Machine-learning estimates, not calculations

Formula & Method & Remark & Work of separation [J/m²] \\
\hline
P4/mmm BaNb4O6(100) on Fd-3m Ge(100) & ML-estimated r2SCAN+rVV10 & this method failed a lab check: work of separation & 2.46 \\
γ-Ca2GeO4(100)/tetragonal Sr4P2O(110) interface & ML-estimated r2SCAN+rVV10 & - & 1 \\
Fd-3m C(110) on I4/mmm Ba2ZrO4(110) & ML-estimated r2SCAN+rVV10 & - & 1.49 \\
Re(0001) on Li2O(111) (antifluorite structure) & ML-estimated r2SCAN+rVV10 & this method failed a lab check: a work of adhesion's change between two substrates & 0.65 \\
F-43m BP(110) on R-3c ScBO3(10-11) & ML-estimated r2SCAN+rVV10 & - & 0.42 \\
C2 Ni5Ge3(110) on P63/mmc Sr(10-11) & ML-estimated r2SCAN+rVV10 & - & 2.19 \\
hexagonal Mg(0001)/hexagonal Zr(10-11) interface & ML-estimated r2SCAN+rVV10 & - & 2.19 \\
full-Heusler Co2FeAl(110)/tetragonal Ba2Nb5O9(001) interface & ML-estimated r2SCAN+rVV10 & - & 1.73 \\